compound; theory; remark; effective workfunction Φ_eff [eV]
crystalline Ta3PbN4/a-Al2O3 interface; ML-r2SCAN; "a learned potential made the glass; this method failed a lab check"; 4.64
AlZr/a-Al2O3 interface; ML-r2SCAN; "a learned potential made the glass; this method failed a lab check"; 3.72